Task: estimate the ML-r2SCAN+U result for KNiInF6 [P-31c] (at 300 K).
Answer: κL (isotopically pure) 2.01 W/mK

Task: estimate the ML-DFT (r2SCAN) result for the Sc–Ga exchange defect in Ga₇ScN₈ [Cm] (charge: 0).
Answer: close anti-site pair energy 0.36 eV

Task: estimate the ML-r2SCAN with HSE06 band edges result for an O-site vacancy (VO) in P₂Se₂O₉ [Cc] (remark: further charges may be stable).
Answer: (0/-) charge transition level above the VBM 3.09 eV

Task: estimate the ML-DFT (r2SCAN) result for a solid solution of cobalt in ruthenium at a temperature of 500 K.
Answer: Gibbs free energy of grain boundary segregation -0.33 eV

Task: estimate the ML-DFT (r2SCAN) result for glassy Co₃₇Ni₂₈Si₃₁Ta₄ (remark: a learned potential made the glass; the modulus is about 15% above a fully relaxed glass's).
Answer: Young's modulus 167 GPa

Q: What does ML-DFT (PBEsol) give for TiOCl(100) [P2₁/c]?
A: The work function is 4.70 eV.

Task: estimate the ML-r2SCAN+rVV10 result for Tl₃BH₁₆C₂₄O₈F₄ [P-1].
Answer: effective mass (holes) 7.4 m_0

Q: What does ML-r2SCAN+rVV10 give for As₂₉Ge₁₁Sb₂₅Te₃₅ glass (remark: a learned potential made the glass)?
A: The energy of formation from the elements is 0.07 eV/atom.

Q: What does ML-DFT (r2SCAN) give for Ca2Al2In2Pt5Pb2 [I-4]?
A: The ħω_p is 3.90 eV.

Task: estimate the ML-r2SCAN+U result for the (111) surface of ScInO3 [Ia-3].
Answer: ionization potential 6.47 eV

Q: What does ML-r2SCAN and r2SCAN+rVV10 give for Na₂As₂O₄(OF)₄·6H₂O [P-1]?
A: The static k value is 4.74.

Q: What does ML-r2SCAN+U give for BeNiAs₂O₇ [P-1]?
A: The bulk modulus B is 131 GPa.

Q: What does ML-hybrid DFT (HSE06) give for BaV₂(P₂O₇)₂ [P-1]?
A: The predicted electronic band gap is 3.26 eV.

Task: estimate the ML-DFT (r2SCAN) result for Sn₂PdF₆ [Cmce].
Answer: ε∞ 3.51

Q: What does ML-DFT (r2SCAN) give for the Mg₂Y/InGaAs₂(001) interface?
A: The energy per unit interface area is -1.39 J/m^2.

Q: What does ML-HSE06 + spin-orbit coupling give for Zn0.125Cd0.8125Mg0.0625Se/In0.1875Al0.8125Sb on In0.25Al0.75Sb(001) (remark: this method failed a lab check)?
A: The valence-band offset (Zn₀.₁₂₅Cd₀.₈₁₂₅Mg₀.₀₆₂₅Se minus In₀.₁₈₇₅Al₀.₈₁₂₅Sb) is -1.06 eV.